All values below are estimates from a machine-learned model of what the named method would give, not calculations or measurements. Some random noise has been added.

Going by surrogate r2SCAN+rVV10, the work of separation (relaxed separated slabs minus the joined interface, per unit area, with the impurity on its preferred side) for the Sn(100)/TaC(001) (rock salt structure) interface after the addition of 6.4e14 atoms/cm² of S (remark: this method has passed no lab check, and failed one on pairs that react) should be about 1.01 J/m².
For a system consisting of the Mo(110)-on-Co-ended CoSi(111) (FeSi structure) interface carrying C impurities at 7.0e14 cm⁻² (remark: this method has passed no lab check, and failed one on pairs that react), the surrogate r2SCAN+rVV10 relaxed separation work is about 3.42 J/m².
Surrogate r2SCAN+rVV10 | RuAl(110) on aluminium diboride-type YB2(10-11) with 1.3e15 atoms/cm² of S between them (remark: this method has passed no lab check, and failed one on pairs that react) | relaxed adhesion energy (work per area to split the interface, minimized over which surface keeps the impurity) | 1.93 J/m2
For a complex of the Zn interstitial and interstitial Cr at nearest-neighbour separation in GaP, the binding energy (drop in energy from two distant neutral defects to one neutral pair) expected from surrogate HSE06 is about 0.8 eV.
With surrogate r2SCAN, the segregation energy (final minus initial energy as the dopant leaves the semiconductor interior for the best interface site) for one Hf atom in an interstitial position at the interface that Ge(001) forms with Rh (fcc) (remark: an idealized interface) is -4.1 eV.
Within the surrogate HSE06 approximation, the stepwise interstitial binding energy for Ge (Fd-3m) containing interstitial Pt attached to a monovacancy with two Te substituted in its first shell (remark: all defects neutral) takes the value 2.8 eV.
What does surrogate r2SCAN give for the segregation energy per atom (most stable interface position minus a position inside the semiconductor) of an interstitial H atom at the interface that Si(111) forms with CoSi (remark: an idealized interface)? -1.46 eV.
System: AgMg(110) in contact with ScB2(10-11) (aluminium diboride structure) across an interface containing S at a dose of 6.0e14 cm^-2 (remark: this method has passed no lab check, and failed one on pairs that react); functional: surrogate r2SCAN+rVV10; interfacial work of separation (both surfaces relaxed, impurity retained by the one that binds it more strongly): 1.2 J/m2.
The surrogate r2SCAN value of the interfacial dopant segregation energy for an interstitial Pd atom sitting between the PdGe (MnP type) film and the Si(111) surface (remark: an idealized interface) is -1.5 eV.
The entry for As on the Ge sublattice adjacent to Mg on the Si sublattice in SiGe records the surrogate HSE06 binding energy (cost of moving the two defects far apart, all species neutral) as about 2.2 eV.
Modelling a single Cr interstitial at the SiGe(110) face beneath a layer of Sc (remark: an idealized interface) with surrogate r2SCAN, one finds that the interface segregation energy is about -2.09 eV.
Note that the surrogate HSE06 neutral-pair binding energy for a complex of interstitial vanadium and one O atom in an interstitial position at nearest-neighbour separation in La2O3 (P-3m1) is about 4.2 eV.
[surrogate r2SCAN] The interfacial segregation energy (energy at the preferred interface site, taking the semiconductor interior as zero) for a single C atom replacing Si placed at the Pt2Ge-on-Si(001) interface (remark: an idealized interface) is about -0.78 eV.
Within the surrogate HSE06 approximation, the defect-pair binding energy (all species neutral, positive for attraction) for BeO (P63mc) with interstitial O sitting right next to Te at a site normally held by O takes the value about 1.5 eV.
